Surrogate-model predictions

crystal & theory & remark & result \\
\hline
P6/mmm NbAu2(11-20) on Fm-3m MnSe(100) & ML-r2SCAN+rVV10 & this method failed a lab check: work of separation & ideal work of separation (W$_{sep}$) 1.73 J/m^2 \\
TiRu(100)/LaSeF(10$\bar{1}$4) & ML-r2SCAN+rVV10 & this method failed a lab check: work of separation & ideal work of separation (W$_{sep}$) 1.91 J/m^2 \\
YPt$_3$(110)/LiPd(10$\bar{1}$0) & ML-r2SCAN+rVV10 & - & ideal work of separation (W$_{sep}$) 3.68 J/m^2 \\
TiRu(111)/hexagonal NbN(10$\bar{1}$0) & ML-r2SCAN+rVV10 & - & ideal work of separation (W$_{sep}$) 3.38 J/m^2 \\
Ti$_2$AlN(10$\bar{1}$0)/MgF$_2$(100) & ML-r2SCAN+rVV10 & this method failed a lab check: work of separation & ideal work of separation (W$_{sep}$) 0.68 J/m^2 \\
CoAl(111)/PtTe$_2$(0001) & ML-r2SCAN+rVV10 & - & ideal work of separation (W$_{sep}$) 2.69 J/m^2 \\
tetragonal HfO$_2$(101)/Mg$_3$NF$_3$(100) & ML-r2SCAN+rVV10 & - & ideal work of separation (W$_{sep}$) 1.33 J/m^2 \\
Mg(0001)/PdAs$_2$(110) & ML-r2SCAN+rVV10 & - & ideal work of separation (W$_{sep}$) 1.88 J/m^2 \\
ZrC(100)/YMg(100) & ML-r2SCAN+rVV10 & - & ideal work of separation (W$_{sep}$) 2.17 J/m^2 \\
P21/c Ba2TiO4(10-1) on I-42m Zr3GeO8(001) & ML-r2SCAN+rVV10 & - & ideal work of separation (W$_{sep}$) 1.52 J/m^2 \\
TiSb$_2$(110)/Ti$_5$Te$_4$(100) & ML-r2SCAN+rVV10 & - & ideal work of separation (W$_{sep}$) 1.13 J/m^2 \\
HfTe$_3$(001)/BaSnO$_3$(110) & ML-r2SCAN+rVV10 & this method failed a lab check: work of separation & ideal work of separation (W$_{sep}$) 0.68 J/m^2 \\
Fm-3m Pd(100) on P21212 Pd7Se4(010) & ML-r2SCAN+rVV10 & - & ideal work of separation (W$_{sep}$) 2.57 J/m^2 \\
I4/mmm HfH2(101) on Pnma GeSe(100) & ML-r2SCAN+rVV10 & this method failed a lab check: work of separation & ideal work of separation (W$_{sep}$) 1.22 J/m^2 \\
Mo$_3$Si(110)/Nb$_3$Se$_4$(10$\bar{1}$0) & ML-r2SCAN+rVV10 & - & ideal work of separation (W$_{sep}$) 2.78 J/m^2 \\
La(001) coating on Si$_3$N$_4$(10$\bar{1}$0) (α-silicon nitride structure) & ML-r2SCAN+rVV10 & this method failed its lab check & separation work 3.52 J/m^2 \\
PtTe(0001)/tetragonal ZrO$_2$(001) & ML-r2SCAN+rVV10 & this method failed a lab check: work of separation & ideal work of separation (W$_{sep}$) 0.38 J/m^2 \\
Nb$_2$C(201)/NiB(010) & ML-r2SCAN+rVV10 & - & ideal work of separation (W$_{sep}$) 3.87 J/m^2 \\
Pt$_2$Si(101)/DyCl$_3$(021) & ML-r2SCAN+rVV10 & this method failed a lab check: work of separation & ideal work of separation (W$_{sep}$) 0.58 J/m^2 \\
Mo$_3$Ge(100)/ZrH$_2$(101) & ML-r2SCAN+rVV10 & - & ideal work of separation (W$_{sep}$) 2.73 J/m^2 \\
P213 PdGa(100) on Pm-3m HoMg(110) & ML-r2SCAN+rVV10 & - & ideal work of separation (W$_{sep}$) 2.65 J/m^2 \\
FeSn(0001)/BeO(11$\bar{2}$0) & ML-r2SCAN+rVV10 & this method failed a lab check: work of separation & ideal work of separation (W$_{sep}$) 0.76 J/m^2 \\
C2/m NbSb2(001) on Pnma TiSi(110) & ML-r2SCAN+rVV10 & - & ideal work of separation (W$_{sep}$) 2.95 J/m^2 \\
Bi$_2$GeO$_5$(100)/AlInN$_2$(010) [wurtzite (10-10)] & ML-r2SCAN+rVV10 & - & ideal work of separation (W$_{sep}$) 1.51 J/m^2 \\
HfTe$_2$(0001)/Gd$_3$GaO$_6$(110) & ML-r2SCAN+rVV10 & this method failed a lab check: work of separation & ideal work of separation (W$_{sep}$) 0.42 J/m^2 \\
NiSi(001)/RuSi(100) & ML-r2SCAN+rVV10 & this method failed a lab check: work of separation & ideal work of separation (W$_{sep}$) 3.39 J/m^2 \\
Pb(111) coating on TiN(110) (rock salt structure) & ML-r2SCAN+rVV10 & this method has passed no lab check, and failed one on pairs that react & separation work 1.58 J/m^2 \\
YSi(111)/MgSiAs$_2$(100) & ML-r2SCAN+rVV10 & this method failed a lab check: work of separation & ideal work of separation (W$_{sep}$) 1.63 J/m^2 \\
PdHg(101)/CaCN$_2$(11$\bar{2}$0) & ML-r2SCAN+rVV10 & this method failed a lab check: work of separation & ideal work of separation (W$_{sep}$) 0.72 J/m^2 \\
Ga$_2$Te$_5$(121)/HgCdO$_2$(11$\bar{1}$) & ML-r2SCAN+rVV10 & - & ideal work of separation (W$_{sep}$) 0.65 J/m^2 \\
La(001) on Sr2TiO4(001) (K2NiF4 structure) & ML-r2SCAN+rVV10 & this method failed a lab check: a work of adhesion's change between two substrates & separation work 1.17 J/m^2 \\
Immm Li2PdO2(001) on Fm-3m MgO(100) & ML-r2SCAN+rVV10 & - & ideal work of separation (W$_{sep}$) 1.07 J/m^2 \\